Estimates, from a fitted model

Columns: ML-estimated bandgap [eV]; ML-estimated volume per atom [Å³]
Cu1.96Zn0.99Ge0.28Si0.7104Ga0.0296Se4 [Pmn21] 1.85 21.4
Cs2NdLuCdS5 3.12 28.4
KLi5Te3 2.94 25.7
Cd2In2Ag2SnSe8 1.31 27.5
Cd0.98Al0.02O 2.59 13.00
CsGa5Hg4S12 2.62 24.0
K2SnS4Ag 2.28 26.9
CdSnSb2 0.09 33.9
HfB1.2Cr0.8O5 3.62 9.84
AlB0.8Yb0.2O3 [R-3c] 3.76 8.68
CI3 2.44 36.1
Si0.03Hg2Ge0.97Se4 1.21 26.0
Ba3AsN 1.06 30.7
Na2Zn3Te4 2.22 28.2
CaIr0.55Rh0.45O3 0.30 11.27
AgSbPbSe3 0.76 26.1